Calculated results with some random noise added

θ-aluminium oxide (C2/m), interstitial Mn (Mn_i) diffusion, 2+ charge state, unpaired electrons: 5 by approximate HSE06 => migration barrier (along [0 1 0]) 0.69 eV
o-hafnium dioxide (Pca21), Y_Hf-V_O pair by approximate HSE06 => transition level above valence band (+1/0) 3.23 eV
wurtzite gallium(III) nitride (P63mc), Fe_Ga-V_N pair by approximate HSE06 => binding energy (positive if they attract) (Fermi level at mid-gap) -0.01 eV
4H-carborundum (P63mc), Al_Si-Cl_C pair by approximate HSE06 => binding energy (positive if they attract) (Al_Si(-1) + Cl_C(+1) → Al_Si–Cl_C(0)) 1.06 eV
wurtzite AlN (P63mc), C on N's site next to O on N's site by approximate HSE06 => transition level above valence band (+1/0) 0.62 eV
C (Fd-3m), N on C's site next to interstitial C by approximate HSE06 => binding energy (positive if they attract) (N_C(0) + C_i(0) → N_C–C_i(0)) 5.66 eV
diamond cubic elemental silicon, P_Si-Zn_Si pair by approximate HSE06 => binding energy (positive if they attract) (between neutral defects) 1.73 eV
sinoite (disilicon dinitride oxide), B_Si-H_i pair by approximate HSE06 => binding energy (positive if they attract) (between neutral defects) 5.11 eV
monoclinic zirconium oxide, La_Zr-Ta_Zr pair by approximate HSE06 (remark: the host may rearrange around La_Zr–Ta_Zr(+2); the host may rearrange around La_Zr(+1)) => binding energy (positive if they attract) (La_Zr(+1) + Ta_Zr(+1) → La_Zr–Ta_Zr(+2)) 0.3 eV
α-quartz silicon dioxide, C_O-Mg_Si pair by approximate HSE06 (remark: C_O–Mg_Si(-3) may not be converged) => transition level above valence band (-2/-3) 6.49 eV
hexagonal lanthanum(III) oxide (P-3m1), interstitial Au (Au_i) diffusion, 1- charge state by approximate r2SCAN (remark: In r2SCAN a form with the displaced host atom further from the guest, or the host further rearranged, lies up to 0.2 eV below the lowest compact form) => migration barrier (within the (0 0 1) plane) 0.44 eV
monoclinic gallia, C_O-Zn_Ga pair by approximate HSE06 => binding energy (positive if they attract) (Fermi level at mid-gap) 2.04 eV
beta-trisilicon tetranitride, Ge_Si-O_N pair by approximate HSE06 (remark: the host may rearrange around Ge_Si–O_N(-3); some electrons of Ge_Si–O_N(-3) may be the host's own; the host may rearrange around O_N(-1)) => binding energy (positive if they attract) (Ge_Si(-2) + O_N(-1) → Ge_Si–O_N(-3)) 0.14 eV
zinc-blende GaAs (F-43m), Cu on Ga's site next to Zn on Ga's site by approximate HSE06 => transition level above valence band (-1/-2) 0.49 eV
bixbyite indium sesquioxide (Ia-3), Zn_In by approximate HSE06 => transition level above valence band (0/-1) 0.52 eV
c-boron nitride, Mg_B-V_B pair by approximate HSE06 (remark: Mg_B–v_B(-4) may not be converged; Mg_B–v_B can rearrange into a lower defect) => transition level above valence band (-3/-4) 5.42 eV